* RaO_x-inserted amorphous SiO₂/HfO₂: ML-r2SCAN meta-GGA (remark: a learned potential made the glass; this method failed a lab check; the HfO2 is largely crystalline) ΔV_T -1.120 V
* Al₃Pt gate on a-SiO₂: ML-r2SCAN meta-GGA (remark: a learned potential made the glass; this method failed a lab check) metal gate effective work function 3.94 eV
* amorphous Sc oxynitride with 46% N: ML-r2SCAN with HSE06's shift (remark: a learned potential made the glass; this method failed a lab check) estimated Tauc optical gap 3.27 eV
* CoCrSc₁₈Se₁₇ (Cm, monoclinic): ML-HSE06 hybrid DFT estimated band gap 0.00 eV
* Th3Al4Si2B4O22 (P-1), temperature: 300: ML-r2SCAN meta-GGA κ_L (avg., isotopically pure, 300 K, r2SCAN-BTE) 7.0 W/m·K
* AlIn7Ge4 (Cmmm): ML-r2SCAN meta-GGA K_0 48.1 GPa
* IrTa₁₁Si₂₄ (C2, monoclinic): ML-r2SCAN meta-GGA ω_p 2.45 eV
* junction between GaAsSb (75% Sb) and In₀.₂₅Al₀.₆₂₅Ga₀.₁₂₅As₀.₃₇₅Sb₀.₆₂₅ (substrate: AlAs₀.₂₅Sb₀.₇₅(001)): ML-HSE06+SOC (remark: this method failed a lab check) valence band offset E_v(first layer) − E_v(second layer) 0.35 eV